1. La₆Co₂Sn [Immm]: ML-DFT (r2SCAN) fractional change in magnetic moment per fractional change in volume 5.4
2. Mg₄ScPt [P4/mmm]: ML-DFT (r2SCAN) universal anisotropy index A^U 3
3. SrLa₂ZnSe₅ [I4/mcm]: ML-r²SCAN+rVV10 and PBEsol+U lattice contribution to the static dielectric constant 15
4. Cu₂SnAlSe₂S₂ [P1]: ML-DFT (r2SCAN) longitudinal e_max 0.3 C/m2
5. Rb₃LuSb₂O₆ [P3̄m1]: ML-r²SCAN shifted to the HSE06 gap Abbe no. 21
6. RbIn3S5 [C2/m]: ML-DFT (r2SCAN) spacing of the two lowest CBs 0.6 eV
7. Na3MoN3 [Cmc21]: ML-DFT (r2SCAN) mean vibrational frequency 323 cm-1
8. Be₂FeSi [C2/c]: ML-DFT (r2SCAN) R at λ = 633 nm 51 %
9. Hf₀.₆Zr₀.₃₁Ta₀.₀₉Ox glass: ML-r²SCAN+rVV10 (remark: a learned potential made the glass) mean nearest-neighbour bond distance 2.10 angstrom
10. CsBi4F13 [I-4]: ML-DFT (r2SCAN) estimated minimum direct band gap 5.6 eV
11. non-crystalline Co–Ta–B (67 at.% Co, 5 at.% Ta and 28 at.% B): ML-DFT (r2SCAN) (remark: a learned potential made the glass) mean nearest-neighbour bond distance 2.38 angstrom
12. silicon [I4₁/amd], neutral vacancy, silicon-rich environment: ML-DFT (r2SCAN) formation energy of the unrelaxed defect 3.0 eV
13. YAg₆Ca₆ [Immm]: ML-DFT (r2SCAN) hyperbolic window width 0.00 eV
14. CsMg₁₃ [I4/mcm]: ML-DFT (r2SCAN) interband ε_2 at 1.5 eV 35
15. BaHfWO6 [Pc]: ML-DFT (r2SCAN) E_coh 6.8 eV per atom
16. GaCuVF₆ [P312]: ML-r²SCAN+U phonon contribution to the Helmholtz free energy (T = 100 K) 44 meV atom⁻¹